Surrogate-model predictions for possibly hypothetical materials

ML-DFT (r2SCAN) predicts that monoclinic Al2 Sc3 Si2 [C2/m] has a percentage of solar radiation absorbed by an opaque slab of 46.6 %. ML-DFT (r2SCAN) gives La2MgIr4Hf3 [Cmc21] a percentage of solar radiation absorbed by an opaque slab of 45.3 %. ML-DFT (r2SCAN) gives Th5Ru4In [P4/mmm] a percentage of solar radiation absorbed by an opaque slab of 40.4 %. ML-DFT (r2SCAN) gives rhombohedral La4 Mg1 N8 Ta3 [R-3m] a percentage of solar radiation absorbed by an opaque slab of 49.2 %. ML-DFT (r2SCAN) gives cubic Au1 Ba4 Ho1 [F-43m] a percentage of solar radiation absorbed by an opaque slab of 42.0 %. ML-DFT (r2SCAN) gives orthorhombic In2 Ni1 Y1 [Cmcm] a percentage of solar radiation absorbed by an opaque slab of 44.8 %. ML-DFT (r2SCAN) predicts that Ti2Ca3Sn4 [Cmce] has a percentage of solar radiation absorbed by an opaque slab of 49.8 %. ML-DFT (r2SCAN) predicts that La2MgPt5 [I4mm] has a percentage of solar radiation absorbed by an opaque slab of 44.6 %. ML-DFT (r2SCAN) predicts that orthorhombic Ag1 Al4 Au5 [Immm] has a percentage of solar radiation absorbed by an opaque slab of 27.1 %. ML-DFT (r2SCAN) gives triclinic Ge9 Nb1 Pd3 Sr3 Zn6 [P1] a percentage of solar radiation absorbed by an opaque slab of 42.1 %. ML-DFT (r2SCAN) gives cubic Ga1 Mg1 Nb1 Ni1 [F-43m] a percentage of solar radiation absorbed by an opaque slab of 44.6 %. ML-DFT (r2SCAN) gives tetragonal Cu1 Pt1 Si2 Y1 [P4/nmm] a percentage of solar radiation absorbed by an opaque slab of 44.0 %. ML-DFT (r2SCAN) gives monoclinic Al4 Mg1 Zn1 [C2/m] a percentage of solar radiation absorbed by an opaque slab of 12.0 %. ML-DFT (r2SCAN) predicts that orthorhombic Al1 Hf2 Sn3 [Amm2] has a percentage of solar radiation absorbed by an opaque slab of 44.6 %. ML-DFT (r2SCAN) predicts that CaMnPt2 [Cmcm] has a percentage of solar radiation absorbed by an opaque slab of 42.9 %. ML-DFT (r2SCAN) predicts that Th2ScTe3Pd5Pt10 [P321] has a percentage of solar radiation absorbed by an opaque slab of 44.8 %. ML-DFT (r2SCAN) predicts that trigonal Pd1 Te8 Ti4 [P-3m1] has a percentage of solar radiation absorbed by an opaque slab of 52.6 %. ML-DFT (r2SCAN) gives Zr5Ru6Zn [Immm] a percentage of solar radiation absorbed by an opaque slab of 46.1 %. ML-DFT (r2SCAN) gives cubic Ge6 Mn7 Ti4 [Im-3m] a percentage of solar radiation absorbed by an opaque slab of 44.6 %. ML-DFT (r2SCAN) predicts that tetragonal Co2 Pd3 [I4/mmm] has a percentage of solar radiation absorbed by an opaque slab of 28.2 %. ML-DFT (r2SCAN) gives orthorhombic Al4 Pd5 Pt3 Rh4 [Pmmn] a percentage of solar radiation absorbed by an opaque slab of 33.5 %. ML-DFT (r2SCAN) predicts that orthorhombic Cu5 Pt6 Ti1 [Immm] has a percentage of solar radiation absorbed by an opaque slab of 35.5 %. ML-DFT (r2SCAN) predicts that tetragonal Ga1 In5 Pd1 [P4/mmm] has a percentage of solar radiation absorbed by an opaque slab of 16.4 %. ML-DFT (r2SCAN) gives orthorhombic Cu1 Mg1 Ni1 Zn1 [Pmmm] a percentage of solar radiation absorbed by an opaque slab of 31.3 %.